compound	symmetry	functional	bulk elastic modulus [GPa]
monoclinic VFe₂Ni₂Te₃Se₈	#11	ML-r2SCAN+rVV10	37
tetragonal La₂Cu₄AgGa₃	#115	ML-r2SCAN	90
orthorhombic Ho₃ReB₇	#63	ML-PBEsol	187
orthorhombic CaMoF₅	#64	ML-r2SCAN+U	76